Formula & Space group & Case & Theory & Remark & Result \\
\hline
In2O(PO4) & P-1, #2 & H_i & ML-DD-RSH-CAM & further charges may be stable & (0/+1) thermodynamic transition level above the valence band edge 3.93 eV \\
tellurium & R-3m, #166 & dilute N_Te & ML-r2SCAN+rVV10 & - & dissolution energy from the elemental solute 2.85 eV \\
Mg3Sr2Pd4 intermetallic & C2/m, #12 & - & ML-r²SCAN & - & shear modulus 22.4 GPa \\
Sc2PdPt intermetallic & Fm-3m, #225 & (331) facet & ML-r²SCAN & - & r2SCAN-calculated carbon adsorption energy ΔE_C 2.35 eV \\
MgIn2Sb2 & R-3m & (10-17) surface & ML-r2SCAN+rVV10 & - & surface energy 0.54 J/m2 \\
zinc indium tin oxide (Zn3In20SnO32) & P-43m, #215 & - & ML-r²SCAN & - & mean linear CTE at 300 K 8.8 ×10⁻⁶ K⁻¹ \\
HgCd2Te2Se & Cmc2_1, #36 & Tm_Cd & ML-r2SCAN+rVV10 with HSE06 band edges & further charges may be stable; 4f levels left out & (0/+1) thermodynamic transition level above the valence band edge 0.98 eV \\
tantalum aluminum oxide (Ta3AlO) & Cmcm, #63 & (131) facet & ML-r²SCAN & - & surface energy 1.97 J/m2 \\
sodium calcium zinc arsenide (Na2CaZnAs2) & Pna2_1, #33 & - & ML-r²SCAN & - & effective mass of electrons 0.130 mₑ \\
La2SnS5 & Pbam & Zr on La's site & ML-HSE06 & further charges may be stable & acceptor ionization energy (-1/0) 0.76 eV \\
erbium sulfide (ErS3) & P6_3/mmc, #194 & (10-10) facet & ML-r²SCAN & - & r2SCAN-calculated fluorine adsorption energy ΔE_F -0.09 eV \\
tantalum & Im-3m, #229 & dilute Rh dopant & ML-r²SCAN & - & dissolution energy from the elemental solute -1.49 eV \\
barium hexafluorogermanate & R-3m, #166 & In_F & ML-HSE06 & further charges may be stable & (0/+1) thermodynamic transition level above the valence band edge 5.02 eV \\
Si0.75Ga0.18Zn0.07O1.84 glass & - & - & ML-r2SCAN+rVV10 & a learned potential made the glass & per-atom formation energy -2.71 eV/atom \\
strontium lanthanum tantalum sulfide (Sr2LaTaS6) & P2_1/c, #14 & - & ML-r²SCAN & - & formation energy from the elements -1.98 eV/atom \\
Ba4YMo3O12 & C2/m & - & ML-HSE06 & - & high-frequency dielectric constant 5.41 \\